# Surrogate-model predictions for real and hypothetical materials (not simulated directly)

RaZrCl6 (Cmme), Cl vacancy; ML-r²SCAN with HSE06 band edges (remark: further charges may be stable); ε(0/1-) − E_v: 4.51 eV
Ga0.5In0.5P/ZnS0.4375Se0.1875Te0.375 heterojunction (substrate: GaAs(001)); ML-HSE06 + SOC (remark: this method failed a lab check); barrier height for electrons going from the first layer to the second layer: 0.19 eV
Ba3Dy2Ir6CO16 (R-3m, rhombohedral); ML-GGA-PBEsol; formation energy from the elements: -1.74 eV per atom
Co13SiNi16AgPt (P4mm); ML-GGA-PBEsol; electrical resistivity at 300 K: 5.1 μΩ-cm
L21 ScAu2In, neutral V_Au center, Au-rich; ML-r²SCAN; E_f: 0.71 eV
Ca3BiN (Pm-3m, cubic), P_N center; ML-DD-RSH-CAM (remark: further charges may be stable); ε(1+/0) − E_v: 0.01 eV
Sr2Zn(SO3)3 (P-1, triclinic); ML-r²SCAN (remark: without LO-TO splitting); highest Γ-point phonon frequency: 1068 cm⁻¹
MgS0.125Se0.0625Te0.8125/Mg0.4375Hg0.5625Te heterojunction (substrate: CdTe(001)); ML-HSE06 + SOC (remark: this method failed a lab check); barrier height for holes going from the first layer to the second layer: -0.62 eV